crystal  space group  functional  result
Cr2BC  P-6m2  ML-r2SCAN, quasi-harmonic to first order  mean linear thermal expansion at 300 K by r2SCAN 6 10⁻⁶/K
RuNi  Pmma  ML-r²SCAN  mean linear thermal expansion at 300 K 9 ppm/K
BiAlO3  R3c  ML-r2SCAN+U  mean linear thermal expansion at 300 K 9 ppm/K
RhSi3  Pm-3n  ML-r2SCAN, quasi-harmonic to first order  mean linear thermal expansion at 300 K by r2SCAN 8 10⁻⁶/K
Nb2RuPd  P4/mmm  ML-r2SCAN, quasi-harmonic to first order  mean linear thermal expansion at 300 K by r2SCAN 8 10⁻⁶/K
Al3CuY2  P3m1  ML-r2SCAN, quasi-harmonic to first order  mean linear thermal expansion at 300 K by r2SCAN 12 10⁻⁶/K
WPt4Ir2Al8Mg  Pmm2  ML-r2SCAN, quasi-harmonic to first order  mean linear thermal expansion at 300 K by r2SCAN 8 10⁻⁶/K
FeVSi2  P2_1  ML-r2SCAN, quasi-harmonic to first order  mean linear thermal expansion at 300 K by r2SCAN 9 10⁻⁶/K